Rough figures, taken from calculations and perturbed at random.

Going by approximate HSE06 hybrid DFT, the complex binding energy (positive if bound) for neutral pair from neutral constituents for Ba on Hf's site next to interstitial Cu in monoclinic HfO2 (P21/c) (remark: the host may rearrange around Ba_Hf(0)) should be 5.58 eV.
If approximate HSE06 hybrid DFT is used for the (In_Ga–Mn_Ga) defect complex in wurtzite gallium(III) nitride (P63mc, #186), the resulting complex binding energy (positive if bound) for neutral pair from neutral constituents is 0.43 eV.
In the case of Cl on C's site next to vanadium (V, which isn't a vacancy) on Si's site in 4H-SiC (P63mc), the complex binding energy (positive if bound) for neutral pair from neutral constituents from approximate HSE06 hybrid DFT is about 2.09 eV.
For Si on Al's site next to Zr on Al's site in wurtzite AlN (P63mc), approximate HSE06 hybrid DFT gives the complex binding energy (positive if bound) for neutral pair from neutral constituents as about 1.25 eV.
Next is the (Al_Ga–Ga_i) defect complex in hexagonal gallium(III) nitride (remark: the host may rearrange around Al_Ga–Ga_i(+1)), where approximate HSE06 hybrid DFT puts the complex binding energy (positive if bound) for neutral pair from neutral constituents at about 0.2 eV.
Question: For the (C_Ge–S_Ge) defect complex in diamond-cubic germanium (Fd-3m, #227), what is the complex binding energy (positive if bound) for neutral pair from neutral constituents in approximate HSE06 hybrid DFT? Answer: about 0.79 eV.
The approximate HSE06 hybrid DFT number for the complex binding energy (positive if bound) for neutral pair from neutral constituents of the (As_Te–As_Te) defect complex in cubic cadmium telluride (remark: the host may rearrange around As_Te–As_Te(0)) is about 0.38 eV.
Applied to the (Al_Si–Zn_Si) defect complex in diamond cubic silicon, approximate HSE06 hybrid DFT gives the complex binding energy (positive if bound) for neutral pair from neutral constituents as about 0.90 eV.
Q: What is the approximate HSE06 hybrid DFT complex binding energy (positive if bound) for neutral pair from neutral constituents for the (Zr_Hf–O_i) defect complex in o-hafnia (Pca21, #29)? A: about 0.52 eV.
System: the (N_O–Y_Hf) defect complex in hafnon (hafnium orthosilicate); functional: approximate HSE06 hybrid DFT; complex binding energy (positive if bound) for neutral pair from neutral constituents: about 1.46 eV.
If you need the complex binding energy (positive if bound) for neutral pair from neutral constituents for Al on Ga's site next to a vacancy of Ga in InGaZnO4 (P2/m, an ordered alloy) (remark: the host may rearrange around Al_Ga–v_Ga(0); Al_Ga–v_Ga can rearrange into a lower defect; the host may rearrange around v_Ga(0); v_Ga can rearrange into a lower defect), approximate HSE06 hybrid DFT gives 0.16 eV.
The value we adopt for the approximate HSE06 hybrid DFT complex binding energy (positive if bound) for neutral pair from neutral constituents of the (B_Ga–Ga_i) defect complex in wurtzite gallium(III) nitride is 3.48 eV.
Note that the approximate HSE06 hybrid DFT complex binding energy (positive if bound) for neutral pair from neutral constituents for the (Be_Ga–Be_i) defect complex in hexagonal gallium(III) nitride is 4.81 eV.
With approximate HSE06 hybrid DFT, the complex binding energy (positive if bound) for neutral pair from neutral constituents for Si on B's site next to interstitial H in h-BN (P63/mmc) is 4.00 eV.
The approximate HSE06 hybrid DFT number for the complex binding energy (positive if bound) for neutral pair from neutral constituents of Cl on S's site next to Nb on Mo's site in 2H-MoS2 (P63/mmc) is about 1.4 eV.
